A fitted model's guesses for known or invented materials (not simulated directly)

Compound, Theory, Remark, Estimated band gap energy by the Tauc method [eV]
melt-quenched amorphous Al₀.₄₇Lu₀.₃₂La₀.₁₂Si₀.₀₉O₁.₅₄₅, ML-r²SCAN with HSE06's shift, a learned potential made the glass; this method failed a lab check, 5.91
"melt-quenched amorphous SiLaOxNy (Si:La = 83:17, O:N = 24:76)", ML-r²SCAN with HSE06's shift, a learned potential made the glass; this method failed a lab check, 4.41
melt-quenched amorphous Si₀.₄Te₀.₂₉S₀.₃₁, ML-r²SCAN with HSE06's shift, a learned potential made the glass; this method failed a lab check, 1.61
melt-quenched amorphous Ge₀.₄₂Sb₀.₁Te₀.₃₂Se₀.₁₆, ML-r²SCAN with HSE06's shift, a learned potential made the glass; this method failed a lab check, 0.46
melt-quenched amorphous Al₀.₅₂Mg₀.₃₁Lu₀.₁₇O₁.₃₄₅, ML-r²SCAN with HSE06's shift, a learned potential made the glass; this method failed a lab check, 5.21
"melt-quenched amorphous SiYAlOxNy (Si:Y:Al = 94:5:1, O:N = 24:76)", ML-r²SCAN with HSE06's shift, a learned potential made the glass; this method failed a lab check, 4.60
melt-quenched amorphous Ge₀.₄Te₀.₃₉S₀.₂₁, ML-r²SCAN with HSE06's shift, a learned potential made the glass; this method failed a lab check, 0.63
melt-quenched amorphous Ga₀.₂₆Se₀.₅₅S₀.₁₉, ML-r²SCAN with HSE06's shift, a learned potential made the glass; this method failed a lab check, 1.45
melt-quenched amorphous Ge₀.₂₇Te₀.₃₁Se₀.₄₂, ML-r²SCAN with HSE06's shift, a learned potential made the glass; this method failed a lab check, 0.99
melt-quenched amorphous Ge₀.₂₆Te₀.₄₄Se₀.₃, ML-r²SCAN with HSE06's shift, a learned potential made the glass; this method failed a lab check, 0.87
melt-quenched amorphous Ca₀.₅₇Al₀.₄₃O₁.₂₁₅, ML-r²SCAN with HSE06's shift, a learned potential made the glass; this method failed a lab check, 5.09
melt-quenched amorphous Ge₀.₅₁Si₀.₁₂Se₀.₃₇, ML-r²SCAN with HSE06's shift, a learned potential made the glass; this method failed a lab check, 0.76